Surrogate-model predictions

Calculations on a Pbcn FeAl3Si2(001)/P-4m2 CdZnTe2(001) [zincblende (100)] stack with ML-r2SCAN+rVV10 (remark: this method failed a lab check: work of separation) yield a work of separation of 1.41 J/m².

Calculations on a P4_2/mnm IrO2(110)/Pnnm PtO2(010) stack with ML-r2SCAN+rVV10 (remark: this method failed a lab check: work of separation) yield a work of separation of 1.26 J/m².

With ML-r2SCAN+rVV10, we obtain for an I4/mmm La2BiO2(103)/R3m NiS(10-11) stack a work of separation of 1.2 J/m².

Calculations on a Fd-3m NdPt2(100)/Fm-3m Cu(110) stack with ML-r2SCAN+rVV10 yield a work of separation of 3.05 J/m².

With ML-r2SCAN+rVV10, we obtain for a P4/mmm TiAlN2(110) [rock salt (100)]/Fd-3m ZnGa2O4(100) stack (remark: this method failed a lab check: work of separation) a work of separation of 2.88 J/m².

With ML-r2SCAN+rVV10, we obtain for P63/mmc Ti3AlC2(0001) on Fm-3m Rb2S(110) (remark: this method failed a lab check: work of separation) a work of separation of 1.11 J/m².

With ML-r2SCAN+rVV10, we obtain for P6/mmm MgB2(10-10) on Pnma Ru2Si(100) a work of separation of 6.1 J/m².

Calculations on Pt3Sn(111) on Mo2C(101) with ML-r2SCAN+rVV10 (remark: this method has passed no lab check, and failed one on pairs that react) yield a work of separation of 3.58 J/m².